Approximate values from a learned model for possibly hypothetical materials (not calculations):

ML-hybrid DFT (HSE06) predicts that TiBeN$_2$ (Cc) has a predicted energy gap of 2.8 eV.